These calculated values have been blurred a little, so none is exact.

Q: What is the approximate HSE06+SOC valence band discontinuity ΔEv (positive if higher in Al0.8125Ga0.1875Sb) for the AlGaSb (Al fraction 0.8125)–InAsSb (Sb fraction 0.3125) heterointerface, strained to InAs0.6875Sb0.3125 (001) (remark: a layer has next to no gap)? A: about 0.13 eV.
Estimated migration barrier in all three dimensions for diffusion of the Cl(O)-V(O) complex in tetragonal SrTiO3 (I4/mcm, tetragonal, q = +3) (remark: The guest and the vacancy have formal charges of one sign, so they may repel, and be kept together only by the definition) (approximate HSE06): about 0.16 eV.
Approximate HSE06 predicts the E_bind (positive means attraction) for neutral pair from neutral constituents for the Ge(Si)-P(Si) complex in 4H-SiC to be about 0.10 eV.
Within the approximate r2SCAN with HSE06 band edges approximation, the Schottky barrier height for holes for Dy on GaP(001) (remark: this method failed a lab check: a barrier's change between two contacts on one III–V crystal; this method failed a lab check: a barrier's change between two nitrides or other such compounds on Si or Ge; 4f levels left out) takes the value about 1.42 eV.
For reference, the approximate r2SCAN+rVV10 with HSE06 band edges valence band discontinuity ΔEv (positive if higher in MoSe2) for 1L-GaSe/1L-MoSe2 (remark: this method failed a lab check: barrier for holes) is 1.16 eV.
Applied to zinc replacing germanium or silicon at the interface of Si0.5Ge0.5 grown on (001)-oriented germanium (0.78×10¹⁴ cm⁻²) (remark: the alloy is an ordered stand-in), approximate r2SCAN gives the solute segregation energy ΔE_seg referenced to a bulk-like site in Ge as 0.04 eV.
The approximate HSE06 data give the charge-state transition level (+1/0) under the CBM for B(C) in 4H-SiC as 3.24 eV.
For YPd3 on GaN(000-1) (remark: this method failed its lab check), the Schottky barrier height for electrons at the approximate r2SCAN with HSE06 band edges level of theory is 1.35 eV.
Approximate HSE06 puts the metastable charge-state transition level (+1/0) under the CBM for the Cl(Te)-V(Te) complex in sphalerite ZnTe (remark: the host may rearrange around Cl_Te–v_Te(+1); Cl_Te–v_Te(0) can rearrange into a lower defect; the host may rearrange around Cl_Te–v_Te(0)) at about 0.85 eV.
